Estimates, from a fitted model

For each compound: ML-estimated bandgap [eV]; ML-estimated melting point [K]; ML-estimated bulk modulus B [GPa]; ML-estimated enthalpy of formation [eV/atom]
K2Er2ZrO6: 5.02, 2100, 99, -3.35
Cs2HgSb6Mo3O20: 2.80, 970, 36.1, -1.71
Ca2NiClO6: 3.48, 1300, 73, -1.81
Na3Bi4I3Cl2O5: 2.52, 930, 31.0, -1.38
EuMnSeO (P4/nmm): 1.80, 1700, 59, -2.14
Sm0.92Y0.08BSb2O8: 3.50, 1600, 124, -2.37
AgSe2Nd: 1.65, 1500, 57, -1.40
Cd5Sn2As6: 0.28, 920, 56, -0.13
SrZn3N2F2: 2.82, 1500, 95, -1.50
Cu2.76Li0.24N (#221): 1.43, 1300, 112, 0.13
BrSbTe: 1.35, 670, 22.9, -0.33
Ge0.97N0.03: 0.58, 910, 72, 0.01
CaNb0.9Ta0.1NO2: 2.21, 1800, 151, -2.52
KBiSeO: 1.30, 1000, 39.4, -1.13
Y1.98Cu0.02O2S (#164): 4.58, 2400, 122, -3.67
K2Pt0.92Pd0.08Br4: 1.75, 760, 12.9, -1.35
Cs0.8K1.2PtI6O18: 2.44, 720, 29.0, -0.63
Sr2TaIn0.99Y0.01O6: 4.06, 2400, 156, -3.03
Zr0.18Ga0.82N: 3.37, 2100, 175, -0.89
Na2SiTeO6: 4.47, 1400, 87, -2.13
KAg2PSe4: 2.15, 890, 34.2, -0.45
Nd2Co2Se2O3: 1.42, 1700, 84, -2.16
Rb1.54Cu1.16Ti6.84O16: 2.24, 1700, 126, -2.98
B0.576Al0.064In0.13Ga0.23N: 4.04, 1700, 199, -0.87